Machine-learning estimates, not calculations

According to ML-predicted r²SCAN+rVV10, the Bi2GeTe4 (0001)/BeSe (111)A interface has an ideal work of separation (W_sep) of 0.3 J m-2.